However they are worded, all statements below give machine-learned estimates of the named method's results, not calculations or measurements. Some random noise has been added.

When a single O interstitial at the interface of Lu on Si(110) (remark: an idealized interface) is treated with surrogate r2SCAN, the segregation energy (final minus initial energy as the dopant leaves the semiconductor interior for the best interface site) is about -2.3 eV.
According to surrogate HSE06, the Eb for neutral defects (energy released on pairing) for the Feᵢ-Sr_In associate in indium gallium zinc oxide (P2/m, #10, an ordered alloy) equals 2.8 eV.
The surrogate HSE06 result for the incremental binding energy (separate cluster and interstitial minus the combined complex, all neutral) of one Ta atom in an interstitial position held at a single C3V defect in diamond-cubic Ge (Fd-3m) is 5.8 eV.
The table lists the surrogate HSE06 neutral-interstitial binding energy for the complex formed when Cr at an interstitial site joins the Sb4V cluster in Ge as 1.5 eV.
In the surrogate HSE06 description of a pair made of substitutional arsenic on the germanium site and an interstitial oxygen atom in zinc-blende Si$_{0.5}$Ge$_{0.5}$ (F$\bar{4}$3m, an ordered alloy), the binding energy (positive if they attract) (between neutral defects) is 0.4 eV.
Note that the surrogate HSE06 pairwise binding energy for a defect pair in single-layer WSe2 with substitutional Li on the W site next to an added Ni atom on top of the layer (remark: all defects neutral) is about 3.0 eV.
Q: What is the surrogate HSE06 incremental interstitial binding energy for Na at an interstitial site attached to the vacancy-centred SeV cluster in Si-I (remark: all defects neutral)? A: 2.59 eV.
Density functional theory with surrogate r2SCAN puts the segregation energy per atom (most stable interface position minus a position inside the semiconductor) for interstitial F at the interface between Ti2Cu3 (relaxed from COD 1525232) and Si(110) (remark: an idealized interface) at -1.1 eV.
The entry for the Pt(001)/ZnO(10-10) (wurtzite structure) junction incorporating O at a dose of 1.1e15 cm^-2 (remark: this method failed a lab check: a work of adhesion's change between two substrates) records the surrogate r2SCAN+rVV10 relaxed adhesion energy (work per area to split the interface, minimized over which surface keeps the impurity) as about 1.43 J m⁻².
In the case of the W(110)/TiC(110) (rock salt structure) boundary decorated with Al at 3/4 monolayer coverage (remark: this method has passed no lab check, and failed one on pairs that react), the interfacial work of separation from surrogate r2SCAN+rVV10 is 3.3 J m⁻².
In this work, the relaxed work of adhesion for Nb(110) deposited over 1.2e15 Zr atoms per square centimetre on V2C(111) (ζ-Fe2N structure) (remark: this method has passed no lab check, and failed one on pairs that react) at the surrogate r2SCAN+rVV10 level is 3.6 J m⁻².
The work of separation after relaxation for the Cr(110)-on-YSi(111) (CrB structure) interface carrying 1/3 ML of O (remark: not checked against measurements), according to surrogate r2SCAN, is 2.35 J m⁻².
Using surrogate HSE06, we find that the binding energy (positive if they attract) (between neutral defects) for an Al_In-Zn_In pair in bixbyite In2O3 is 0.7 eV.
We report the surrogate HSE06 binding energy for neutral defects (isolated defects minus complex) for the complex formed by interstitial Fe and interstitial Cl in wurtzite ZnO (P6₃mc, no. 186) as 3.1 eV.
Result for Ru(0001) on BaSO4(100) (baryte structure) with H at 0.88 monolayer coverage where the two meet (remark: this method failed a lab check: a work of adhesion's change between two substrates), surrogate r2SCAN+rVV10 level, relaxed work of adhesion: 0.3 J m⁻².
